Approximate values from a learned model for known or invented materials:

intermetallic YThMgZn [P1, #1] by ML-r²SCAN → room-temperature resistivity 85 micro-ohm cm
Mo1 Po3 Ta2 Ti1 [P3m1, #156] by ML-r²SCAN → room-temperature resistivity 105 micro-ohm cm
Y4HfGa14Cu4 [Cmmm] by ML-r²SCAN → room-temperature resistivity 28.8 micro-ohm cm
intermetallic Sr2Ir3Al9 [Cmcm, #63] by ML-PBEsol+SOC → room-temperature resistivity 36.6 micro-ohm cm
intermetallic Y9Zn3Ni5Pd15 [I4/mmm, #139] by ML-r²SCAN → room-temperature resistivity 20.8 micro-ohm cm
ZrTi3N4 (zirconium titanium nitride) [Cmmm, #65] by ML-r²SCAN → room-temperature resistivity 21.1 micro-ohm cm
As4 Ba2 Bi3 P1 [I222, #23] by ML-r²SCAN → room-temperature resistivity 74 micro-ohm cm
SrPtSi (strontium platinum silicide) [P2_13, #198] by ML-r²SCAN → room-temperature resistivity 24.6 micro-ohm cm
Sr2PaTa7S16 (strontium protactinium tantalum sulfide) [P-1, #2] by ML-r²SCAN → room-temperature resistivity 152 micro-ohm cm
SmAuSb2 (samarium gold antimonide) [P4/nmm, #129] by ML-r²SCAN → room-temperature resistivity 27.0 micro-ohm cm
EuPd4O8 (europium palladium oxide) [I4/mmm, #139] by ML-PBEsol → room-temperature resistivity 62 micro-ohm cm
MgAlC (magnesium aluminum carbide) [R-3m, #166] by ML-r²SCAN → room-temperature resistivity 16.3 micro-ohm cm
cubic spinel LiRh2O4 by ML-r²SCAN → room-temperature resistivity 145 micro-ohm cm
intermetallic Sr5Pd2 [C2/c, #15] by ML-r²SCAN → room-temperature resistivity 47 micro-ohm cm
Cr2MnAuN (chromium manganese gold nitride) [Pmm2, #25] by ML-r²SCAN → room-temperature resistivity 39.3 micro-ohm cm
intermetallic NbIn [P4/mmm, #123] by ML-PBEsol+SOC → room-temperature resistivity 17.6 micro-ohm cm
LaRu2B2 [Fddd] by ML-r²SCAN → room-temperature resistivity 57 micro-ohm cm
ThTi6V3Si2 (thorium titanium vanadium silicide) [R-3m, #166] by ML-PBEsol → room-temperature resistivity 156 micro-ohm cm
Ge2 P1 Se3 Y6 [C2/m, #12] by ML-PBEsol → room-temperature resistivity 21.7 micro-ohm cm
Zr5Sc6Ti14N22 (zirconium scandium titanium nitride) [P-3m1, #164] by ML-r²SCAN → room-temperature resistivity 44.1 micro-ohm cm
TiMnRu2 [P4/mmm] by ML-r²SCAN → room-temperature resistivity 15.0 micro-ohm cm
Ge2 H1 K1 Mn2 [P4/mmm, #123] by ML-PBEsol → room-temperature resistivity 60 micro-ohm cm
intermetallic Sr7ScPd4Au4 [P-43m, #215] by ML-r²SCAN → room-temperature resistivity 27.6 micro-ohm cm
HfNb6Fe5 [P3m1] by ML-PBEsol → room-temperature resistivity 96 micro-ohm cm